ML-DFT (r2SCAN) gives Ir and Zn on each other's sites in Zn3Ir4Hf2 (C2/m, No. 12) (charge: 0) a formation energy of a close antisite pair of 0.51 eV.
ML-DFT (r2SCAN) predicts that Pd and P on each other's sites in Ba3PdP (P21/c) (charge: 0) has a formation energy of a close antisite pair of 0.60 eV.
ML-DFT (r2SCAN) predicts that Cr and Ag on each other's sites in Ag3Cr (Pm-3m, No. 221) (charge: 0) has a formation energy of a close antisite pair of 0.61 eV.
ML-DFT (r2SCAN) gives In and Ba on each other's sites in brownmillerite In2Ba2O5 (charge: 0) a formation energy of a close antisite pair of 2.15 eV.
ML-DFT (r2SCAN) predicts that Ga and Y on each other's sites in GaPd6Y (P4/mmm, No. 123) (charge: 0) has a formation energy of a close antisite pair of 0.50 eV.
ML-DFT (r2SCAN) gives Rh and Pd on each other's sites in Fe4Rh2Pd3 (C2/m) (charge: 0) a formation energy of a close antisite pair of -0.06 eV.
ML-DFT (r2SCAN) gives Fe and Sb on each other's sites in Fe6CSb2 (P-3m1, No. 164) (charge: 0) a formation energy of a close antisite pair of 2.60 eV.
ML-r²SCAN+rVV10 predicts that Sb and Sc on each other's sites in ScSb3S6 (R-3m, No. 166) (charge: 0) has a formation energy of a close antisite pair of 0.12 eV.
ML-DFT (r2SCAN) gives Mg and Sc on each other's sites in Mg4Sc4O3 (F-43m, No. 216) (charge: 0) a formation energy of a close antisite pair of 0.68 eV.
ML-r²SCAN+U gives Mn and Cu on each other's sites in CuMn2Sb4 (I41/amd) (charge: 0) a formation energy of a close antisite pair of 0.45 eV.
ML-DFT (r2SCAN) gives Mg and Ir on each other's sites in Mg5IrRh6 (Cmmm) (charge: 0) a formation energy of a close antisite pair of 0.06 eV.
ML-DFT (r2SCAN) predicts that Ni and Sc on each other's sites in ScNiP (Pnma) (charge: 0) has a formation energy of a close antisite pair of 3.89 eV.
ML-DFT (r2SCAN) gives Au and Pb on each other's sites in Y2Au2Pb (P42/mnm) (charge: 0) a formation energy of a close antisite pair of 1.23 eV.
ML-DFT (r2SCAN) gives Pb and La on each other's sites in Sr5La5InSb4Te4Pb (R3m, No. 160) (charge: 0) a formation energy of a close antisite pair of 2.32 eV.
ML-DFT (r2SCAN) predicts that Ba and Ge on each other's sites in Ba3Ge5 (Cmcm, No. 63) (charge: 0) has a formation energy of a close antisite pair of 2.91 eV.
ML-DFT (r2SCAN) predicts that Pd and Te on each other's sites in PdTe4 (C2, No. 5) (charge: 0) has a formation energy of a close antisite pair of 1.41 eV.
ML-DFT (r2SCAN) predicts that Hf and S on each other's sites in HfTeS (P-3m1, No. 164) (charge: 0) has a formation energy of a close antisite pair of 7.30 eV.
ML-DFT (r2SCAN) gives Al and Rh on each other's sites in AlRh2 (Pnma, No. 62) (charge: 0) a formation energy of a close antisite pair of 1.36 eV.
ML-DFT (r2SCAN) gives Te and Ag on each other's sites in ScAgTe (P4/nmm, No. 129) (charge: 0) a formation energy of a close antisite pair of 1.85 eV.
ML-DFT (r2SCAN) gives Ca and Ru on each other's sites in Ru3Ca2O8 (I-4, No. 82) (charge: 0) a formation energy of a close antisite pair of 2.54 eV.
ML-DFT (r2SCAN) predicts that Ru and Si on each other's sites in Cr18FeSi4Ru4 (P1, No. 1) (charge: 0) has a formation energy of a close antisite pair of 0.50 eV.
ML-DFT (r2SCAN) gives Cd and Be on each other's sites in BeCd3Te4 (P-43m, No. 215) (charge: 0) a formation energy of a close antisite pair of -0.09 eV.
ML-DFT (r2SCAN) gives Ni and Sc on each other's sites in InSc2NiS4 (P2_12_12, No. 18) (charge: 0) a formation energy of a close antisite pair of 1.43 eV.
ML-DFT (r2SCAN) predicts that Mg and Si on each other's sites in MgSi2 (Fm-3m, No. 225) (charge: 0) has a formation energy of a close antisite pair of 1.12 eV.